Machine-learning estimates, not calculations

monoclinic O2Zr (P21/c), In–Ta complex (In_Zr–Ta_Zr); ML-predicted HSE (remark: shallow levels aren't counted); transition level above valence band (+2/+1) 0.28 eV
B4 OZn, Ag–Zr complex (Ag_Zn–Zr_Zn); surrogate HSE (remark: shallow levels aren't counted); transition level above valence band (+2/+1) 0.33 eV
theta-Al2O3 (C2/m), Cl–Hf complex (Cl_O–Hf_Al); ML-estimated HSE; binding energy (positive if they attract) (Cl_O(+1) + Hf_Al(-1) → Cl_O–Hf_Al(0)) 1.28 eV
diamond-cubic Ge (Fd-3m), Pd on Ge's site next to Si on Ge's site; ML-HSE; binding energy (positive if they attract) (Pd_Ge(0) + Si_Ge(0) → Pd_Ge–Si_Ge(0)) 0.07 eV
baddeleyite-type HfO2, As–Cu complex (As_O–Cu_i); ML-HSE; binding energy (positive if they attract) (As_O(+1) + Cu_i(+2) → As_O–Cu_i(+3)) 0.23 eV
zinc-blende TeZn, Mg–Se complex (Mg_Zn–Se_Te); estimated HSE; binding energy (positive if they attract) (Mg_Zn(0) + Se_Te(0) → Mg_Zn–Se_Te(0)) 0.27 eV
cubic Y2O3 (Ia-3), Ba on Y's site next to F on O's site; ML-HSE; binding energy (positive if they attract) (Ba_Y(0) + F_O(+1) → Ba_Y–F_O(+1)) 0.38 eV
h-BN (P63/mmc), Al–Cl complex (Al_B–Cl_N); ML-predicted HSE; binding energy (positive if they attract) (Al_B(0) + Cl_N(0) → Al_B–Cl_N(0)) 2.27 eV
3C-CSi (F-43m), F–Mg complex (F_C–Mg_C); surrogate HSE (remark: shallow levels aren't counted); transition level above valence band (+3/+2) 0.25 eV
wurtzite AlN, Li–vacancy complex (Li_Al–V_Al); surrogate HSE (remark: shallow levels aren't counted); transition level below conduction band (-1/-2) 3.33 eV
diamond-cubic C, Y–vacancy pair moving on the C sublattice, charge state -1; estimated r²SCAN; migration barrier 8.93 eV
rhombohedral LaAlO3 (R-3c), Sr on La's site next to Zr on Al's site; estimated HSE; binding energy (positive if they attract) (Fermi level at the conduction band's bottom) 0.2 eV
bixbyite O3Sc2, interstitial Mo diffusion, charge state +6; estimated HSE; migration barrier 2.54 eV
fcc Pt, Cr–vacancy pair moving on the Pt sublattice; estimated r²SCAN; migration barrier 1.25 eV
hexagonal GaN, Nb–N complex (Nb_Ga–N_i); estimated HSE; binding energy (positive if they attract) (Nb_Ga(+1) + N_i(0) → Nb_Ga–N_i(+1)) 1.87 eV
hexagonal La2O3 (P-3m1), Ti on La's site next to interstitial H; estimated HSE; binding energy (positive if they attract) (Ti_La(-1) + H_i(-1) → Ti_La–H_i(-2)) 0.1 eV
monoclinic Ga2O3, Ca–vacancy complex (Ca_Ga–V_Ga); estimated HSE; binding energy (positive if they attract) (Ca_Ga(+1) + v_Ga(+1) → Ca_Ga–v_Ga(+2)) 1.71 eV
zinc-blende InP (F-43m), C on P's site next to Ga on In's site; ML-estimated HSE; binding energy (positive if they attract) (between neutral defects) -0.07 eV
2H-MoS2 (P63/mmc), Na on Mo's site next to Te on S's site; estimated HSE; binding energy (positive if they attract) (Fermi level at mid-gap) 0.65 eV
rutile (O2Ti), Mg–Si complex (Mg_Ti–Si_Ti); ML-predicted HSE; binding energy (positive if they attract) (Fermi level at the host's own trapped hole's level) 0.31 eV
α-quartz O2Si (P3221), As–Na complex (As_Si–Na_Si); surrogate HSE; binding energy (positive if they attract) (Fermi level at mid-gap) 3.35 eV
GaInO4Zn (P2/m), Ba–Hf complex (Ba_Zn–Hf_In), compositionally ordered alloy; ML-predicted HSE; binding energy (positive if they attract) (Ba_Zn(+1) + Hf_In(+1) → Ba_Zn–Hf_In(+2)) -0.01 eV
diamond cubic Si (Fd-3m), vacancy of Si next to interstitial Ni; estimated HSE; binding energy (positive if they attract) (Fermi level at mid-gap) 1.34 eV
zinc-blende CdTe, interstitial F diffusion, charge state -1; ML-HSE; migration barrier 0.85 eV